Rough figures, taken from calculations and perturbed at random.

In the approximate r2SCAN+rVV10 with HSE06 band edges description of SrTiO3 (100) contacted by Ni3P (100) (remark: this method failed a lab check: a barrier's change between two metals on one substrate), the electron injection barrier is about 0.74 eV.
The electron injection barrier obtained with approximate r2SCAN+rVV10 with HSE06 band edges for CdZnTe2 (001) [zincblende (100)] contacted by ZrN (100) (remark: this method failed a lab check: a barrier's change between two metals on one substrate) is about -0.10 eV.
Density functional theory with approximate r2SCAN with HSE06 band edges puts the electron injection barrier for YSi on Si(110), with segregated As (remark: this method failed its lab check) at about 0.48 eV.
For BP (001) contacted by Re (remark: this method failed a lab check: a barrier's change between two contacts on one III–V crystal; this method failed a lab check: a barrier's change between two nitrides or other such compounds on Si or Ge), the electron injection barrier at the approximate r2SCAN with HSE06 band edges level of theory is about 1.20 eV.
Here the electron injection barrier for tetragonal HfO2 (001) contacted by Ta6S (10-1) (remark: this method failed a lab check: a barrier's change between two metals on one substrate) is given by approximate r2SCAN+rVV10 with HSE06 band edges as about 1.50 eV.
Going by approximate r2SCAN with HSE06 band edges, the electron injection barrier for ZnO (000-1) contacted by Zr2Si (remark: this method failed its lab check) should be -0.3 eV.
Evaluating the electron injection barrier for Mo3Si on H-terminated diamond(111) (remark: this method failed its lab check) with approximate r2SCAN with HSE06 band edges gives 4.5 eV.
Based on approximate r2SCAN with HSE06 band edges, the electron injection barrier for GaN (10-10) contacted by Ir2P (remark: this method failed its lab check) is estimated at about 0.76 eV.
Note that the approximate r2SCAN+rVV10 with HSE06 band edges electron injection barrier for the Ir (001)/Sb2O3 (100) interface is 1.5 eV.
With the approximate r2SCAN with HSE06 band edges functional, the electron injection barrier for Si (110) contacted by Sc5Si3, with segregated P (remark: this method failed its lab check) works out to 0.2 eV.
Based on approximate r2SCAN+rVV10 with HSE06 band edges, the electron injection barrier for ScAlN2 (100) [wurtzite (11-20)] contacted by Ni2Ge (001) (remark: this method failed a lab check: a barrier's change between two metals on one substrate) is estimated at 2.9 eV.
For the electron injection barrier for monolayer WS2 on As(01-12) (remark: this method failed a lab check: a barrier's change between two contacts, against spectra), the approximate r2SCAN+rVV10 with HSE06 band edges value is 0.7 eV.
